1. film of CuAu(101) on BeAl2O4(100): ML-r²SCAN+rVV10 (remark: this method failed a lab check) W_ad (capped at 2γ_metal) 1.33 J/m2
2. film of W(110) on ReB2(10−10): ML-r²SCAN+rVV10 (remark: this method failed a lab check) W_ad (capped at 2γ_metal) 5.6 J/m2
3. Bi(0001) on SrVO3(110) (cubic perovskite structure): ML-r²SCAN+rVV10 (remark: this method failed a lab check) W_ad (capped at 2γ_metal) 0.411 J/m2
4. film of Sb(0001) on TiSi(210): ML-r²SCAN+rVV10 (remark: this method failed a lab check) W_ad (capped at 2γ_metal) 0.60 J/m2
5. La(111) on CdF2(111) (fluorite structure): ML-r²SCAN+rVV10 (remark: this method failed a lab check) W_ad (capped at 2γ_metal) 1.53 J/m2
6. Ni(111) on TaSi2(11−21) (C40 structure): ML-r²SCAN+rVV10 (remark: this method failed a lab check) W_ad (capped at 2γ_metal) 4.48 J/m2
7. film of Os(0001) on NiGe(210): ML-r²SCAN+rVV10 (remark: this method failed a lab check) W_ad (capped at 2γ_metal) 3.27 J/m2
8. film of Pd(001) on V-terminated V3Si(001): ML-r²SCAN+rVV10 (remark: this method failed a lab check) W_ad (capped at 2γ_metal) 4.21 J/m2
9. film of W(110) on zinc blende-type SiC(110): ML-r²SCAN+rVV10 (remark: this method failed a lab check) W_ad (capped at 2γ_metal) 4.25 J/m2
10. film of Be(0001) on SrO-terminated SrTiO3(001): ML-r²SCAN+rVV10 (remark: this method failed a lab check) W_ad (capped at 2γ_metal) 0.79 J/m2
11. film of CoAl(110) on Ta-terminated Ta2B(001): ML-r²SCAN+rVV10 (remark: this method failed a lab check) W_ad (capped at 2γ_metal) 4.76 J/m2
12. W(110) on TaSi2(0001) (C40 structure): ML-r²SCAN+rVV10 (remark: this method failed a lab check) W_ad (capped at 2γ_metal) 5.4 J/m2